Task: estimate the ML-r²SCAN+rVV10 result for bilayer HfSTe (remark: this method failed a lab check).
Answer: work of adhesion (W$_{ad}$) 0.289 J/m2

Q: What does ML-r²SCAN+rVV10 give for two-layer Re$_3$Se$_4$Cl (remark: this method failed a lab check)?
A: The work of adhesion (W$_{ad}$) is 0.339 J/m2.

Q: What does ML-r²SCAN+rVV10 give for bilayer V2Ni3Te5 (remark: this method failed a lab check)?
A: The work of adhesion (W$_{ad}$) is 0.364 J/m2.

Q: What does ML-r²SCAN+rVV10 give for two-layer Ni$_2$PS$_2$ (remark: this method failed a lab check)?
A: The work of adhesion (W$_{ad}$) is 0.382 J/m2.

Q: What does ML-r²SCAN+rVV10 give for two-layer RbF(H$_2$O)$_2$ (remark: this method failed a lab check)?
A: The work of adhesion (W$_{ad}$) is 0.551 J/m2.

Q: What does ML-r²SCAN+rVV10 give for two-layer SrI$_2$ (remark: this method failed a lab check)?
A: The work of adhesion (W$_{ad}$) is 0.180 J/m2.

Q: What does ML-r²SCAN+rVV10 give for two-layer ReSeS (remark: this method failed a lab check)?
A: The work of adhesion (W$_{ad}$) is 0.333 J/m2.

Q: What does ML-r²SCAN+rVV10 give for two-layer BaGeS (remark: this method failed a lab check)?
A: The work of adhesion (W$_{ad}$) is 0.322 J/m2.

Task: estimate the ML-r²SCAN+rVV10 result for two-layer SbI$_3$ (remark: this method failed a lab check).
Answer: work of adhesion (W$_{ad}$) 0.192 J/m2

Task: estimate the ML-r²SCAN+rVV10 result for two-layer Pd$_3$Pb$_2$Te$_2$ (remark: this method failed a lab check).
Answer: work of adhesion (W$_{ad}$) 0.572 J/m2

Task: estimate the ML-r²SCAN+rVV10 result for two-layer GeTe (remark: this method failed a lab check).
Answer: work of adhesion (W$_{ad}$) 0.343 J/m2

Task: estimate the ML-r²SCAN+rVV10 result for two-layer MnBi$_2$Se$_4$ (remark: this method failed a lab check).
Answer: work of adhesion (W$_{ad}$) 0.296 J/m2

Q: What does ML-r²SCAN+rVV10 give for bilayer Hf2PTe2 (remark: this method failed a lab check)?
A: The work of adhesion (W$_{ad}$) is 0.355 J/m2.

Task: estimate the ML-r²SCAN+rVV10 result for bilayer TiVS4 (remark: this method failed a lab check).
Answer: work of adhesion (W$_{ad}$) 0.344 J/m2

Task: estimate the ML-r²SCAN+rVV10 result for two-layer Ta$_2$CuS$_4$ (remark: this method failed a lab check).
Answer: work of adhesion (W$_{ad}$) 0.400 J/m2

Q: What does ML-r²SCAN+rVV10 give for bilayer NiSbS2F (remark: this method failed a lab check)?
A: The work of adhesion (W$_{ad}$) is 0.416 J/m2.